Estimates, from a fitted model

# ML-estimated ΔH_f [eV/atom]
V₄Hf₆Cl₆O₁₉ -2.89
Os₂Tb -0.27
AuBrO [No. 129] -0.10
TlDy₃I₉Br -1.52
NbCu4 0.02
Mg₂Li -0.06
Mo₅V₂K₄O₂₂ -2.18
Li2N2 -0.33